Surrogate-model predictions

| Compound | Theory | Remark | Work of separation [J/m²] |
|---|---|---|---|
| Cmce Ga(100) on F-43m GaP(111)A | ML-estimated r2SCAN+rVV10 | this method failed a lab check: work of separation | 1.29 |
| antifluorite Ir$_{2}$P(111)/B2 TbMg(100) stack | ML-estimated r2SCAN+rVV10 | - | 3.93 |
| Pm-3m ZrIr3(111) on P63/mmc Sm(0001) | ML-estimated r2SCAN+rVV10 | - | 3.96 |
| β-BaCu$_{4}$S$_{3}$(011)/tetragonal Th$_{2}$N$_{2}$Te(103) stack | ML-estimated r2SCAN+rVV10 | - | 1.18 |
| AgMg(110) on RuB2(210) (ruthenium diboride structure) | ML-estimated r2SCAN+rVV10 | this method has passed no lab check, and failed one on pairs that react | 2.58 |
| trigonal ZrTe$_{2}$(0001)/cubic LaRh$_{2}$(111) stack | ML-estimated r2SCAN+rVV10 | - | 1.56 |
| rhombohedral KDyS$_{2}$(10$\bar{1}$1)/orthorhombic YCuS$_{2}$(101) stack | ML-estimated r2SCAN+rVV10 | - | 0.76 |
| orthorhombic NiGe(101)/hexagonal Zr$_{5}$Si$_{3}$(10$\bar{1}$0) stack | ML-estimated r2SCAN+rVV10 | - | 3.63 |
| P-3m1 Ta2C(10-10) on I41/amd Mg2NF(101) | ML-estimated r2SCAN+rVV10 | this method failed a lab check: work of separation | 1.78 |
| CsCl-type NdZn(110)/tetragonal MoO$_{2}$(001) stack | ML-estimated r2SCAN+rVV10 | - | 2.56 |
| fcc Ag(111)/cubic Xe(100) stack | ML-estimated r2SCAN+rVV10 | this method failed a lab check: work of separation | 0.22 |
| Pm-3m NiAl(110) on P4/mmm CoPt(101) | ML-estimated r2SCAN+rVV10 | - | 3.94 |
| trigonal GaPO$_{4}$(0001)/rhombohedral IrF$_{3}$(0001) stack | ML-estimated r2SCAN+rVV10 | - | 1.95 |
| hexagonal CdSe(0001)A/cubic InP(111)B stack | ML-estimated r2SCAN+rVV10 | - | 1.93 |
| P-6m2 MoC(11-20) on Pmc21 AlInN2(010) [wurtzite (10-10)] | ML-estimated r2SCAN+rVV10 | this method failed a lab check: work of separation | 2.21 |
| Im-3m Li(100) on P63/mmc Hf3Al3C5(0001) | ML-estimated r2SCAN+rVV10 | - | 1.67 |